1. non-crystalline HfBaOxNy (Hf:Ba = 82:18, O:N = 59:41): ML-r2SCAN meta-GGA (remark: a learned potential made the glass) static dielectric constant 20
2. non-crystalline Hf₀.₆₈Ba₀.₁₆Zr₀.₀₉Si₀.₀₇O₁.₈₄: ML-r2SCAN meta-GGA (remark: a learned potential made the glass) static dielectric constant 17
3. non-crystalline Zr₀.₆₇La₀.₂₅Hf₀.₀₈O₁.₈₇₅: ML-r2SCAN meta-GGA (remark: a learned potential made the glass) static dielectric constant 24
4. non-crystalline Si₀.₅₉Ca₀.₂₂Nb₀.₁₉O₁.₈₇₅: ML-r2SCAN meta-GGA (remark: a learned potential made the glass) static dielectric constant 8
5. non-crystalline Al₀.₄₉Si₀.₂₃Ge₀.₂₁Zn₀.₀₇O₁.₆₈₅: ML-r2SCAN meta-GGA (remark: a learned potential made the glass) static dielectric constant 7.3
6. non-crystalline SiLiOxNy (Si:Li = 76:24, O:N = 78:22): ML-r2SCAN meta-GGA (remark: a learned potential made the glass) static dielectric constant 5.8
7. non-crystalline Si₀.₅₂Al₀.₃₄B₀.₁₄O₁.₇₆: ML-r2SCAN meta-GGA (remark: a learned potential made the glass) static dielectric constant 4.8
8. non-crystalline Hf₀.₂₂Ge₀.₀₇Te₀.₇₁: ML-r2SCAN meta-GGA (remark: a learned potential made the glass) static dielectric constant 23
9. non-crystalline Y₀.₃₅Mg₀.₂₆Al₀.₂₁La₀.₁₈O₁.₃₇: ML-r2SCAN meta-GGA (remark: a learned potential made the glass) static dielectric constant 16
10. non-crystalline In₀.₆₂Si₀.₂₁Ga₀.₁₁Sn₀.₀₆O₁.₆₃₅: ML-r2SCAN meta-GGA (remark: a learned potential made the glass) static dielectric constant 13
11. amorphous Si79Ge18Al3 oxide: ML-r2SCAN meta-GGA (remark: a learned potential made the glass) static dielectric constant 4.1
12. non-crystalline Hf₀.₆Al₀.₂₉Y₀.₁₁O₁.₈: ML-r2SCAN meta-GGA (remark: a learned potential made the glass) static dielectric constant 16